Surrogate-model predictions

| formula | method | remark | work of separation [J/m²] |
|---|---|---|---|
| Cu (100) [Fm3̄m]/Ti₈Se₃ (001) [C2/m] junction | estimated r2SCAN+rVV10 | - | 2.97 |
| Pd₂B (101) [Pnnm]/Al₄C₃ (0001) [R3̄m] junction | estimated r2SCAN+rVV10 | this method failed a lab check: work of separation | 1.61 |
| Bi₄Se₃ (0001) [R3̄m]/NiTe₂ (0001) [P3̄m1] junction | estimated r2SCAN+rVV10 | - | 0.44 |
| Sb₂Te (0001) [P3̄m1]/Ir₂Si (010) [Pnma] junction | estimated r2SCAN+rVV10 | - | 1.61 |
| KCl (110) (rock salt type)/CuPd (110) interface | estimated r2SCAN+rVV10 | this method failed a lab check: a work of adhesion's change between two substrates | 0.63 |
| Co₂FeAl (100) [Fm3̄m]/Cu₂CdSnS₄ (001) [I4̄2m] junction | estimated r2SCAN+rVV10 | this method failed a lab check: work of separation | 2.38 |
| Si₃Ge (110) [P4̄m2] [diamond structure (100)]/CaSnO₃ (010) [Pnma] junction | estimated r2SCAN+rVV10 | - | 2.56 |
| P6/mmm LaZn5(10-10) on Fmmm Cs2P3(001) | estimated r2SCAN+rVV10 | this method failed a lab check: work of separation | 0.3 |
| YGe₃ (001) [Cmcm]/La₂O₃ (0001) [P3̄m1] junction | estimated r2SCAN+rVV10 | this method failed a lab check: work of separation | 1.09 |
| LaZn₅ (0001) [P6/mmm]/ThIr₅ (0001) [P6/mmm] junction | estimated r2SCAN+rVV10 | - | 5.1 |
| ScAl₃ (111) [Pm3̄m]/AcOCl (001) [P4/nmm] junction | estimated r2SCAN+rVV10 | this method failed a lab check: work of separation | 0.33 |
| P6/mmm TaB2(10-11) on P6/mmm TiB2(0001) | estimated r2SCAN+rVV10 | - | 5.51 |
| Al (111) [Fm3̄m]/MgPdF₆ (011̄2) [R3̄] junction | estimated r2SCAN+rVV10 | this method failed a lab check: work of separation | 4.09 |
| B₆P (0001) [R3̄m]/BiNbO₄ (010) [Pnna] junction | estimated r2SCAN+rVV10 | - | 1.92 |
| Fd-3m YRh2(111) on Fm-3m K2O(111) | estimated r2SCAN+rVV10 | this method failed a lab check: work of separation | 1.56 |
| Bi₂Se₃ (0001) [R3̄m]/CsBr (110) [Pm3̄m] junction | estimated r2SCAN+rVV10 | - | 0.23 |
| HoS (100) [Fm3̄m]/WS₂ (0001) [P6₃/mmc] junction | estimated r2SCAN+rVV10 | this method failed a lab check: work of separation | 0.8 |
| Fd-3m Bi2Ir2O7(110) on Pm-3m YPt3(110) | estimated r2SCAN+rVV10 | - | 3.02 |
| Pnma PtSi(100) on Pnnm CuSe2(001) | estimated r2SCAN+rVV10 | - | 1.55 |
| Fm-3m PbSe(100) on Pm-3m BaZrO3(110) | estimated r2SCAN+rVV10 | - | 0.86 |
| La (0001) [P6₃/mmc]/BN (0001) [P6₃/mmc] junction | estimated r2SCAN+rVV10 | this method failed a lab check: work of separation | 0.39 |
| AuSn (0001) [P6₃/mmc]/C (111) [Fd3̄m] junction | estimated r2SCAN+rVV10 | this method failed a lab check: work of separation | 2.54 |
| Na₂O (110) (antifluorite type)/K (110) interface | estimated r2SCAN+rVV10 | this method failed a lab check: a work of adhesion's change between two substrates | 0.46 |
| TiSi (210) [Pnma]/LaPb₃ (100) [Pm3̄m] junction | estimated r2SCAN+rVV10 | - | 1.78 |